tetragonal La2Ag3 in P4/mmm by ML-r2SCAN => formation enthalpy -0.23 eV/atom
tetragonal copper(I) vanadate in I-42m by ML-HSE06 => high-frequency dielectric constant 7.07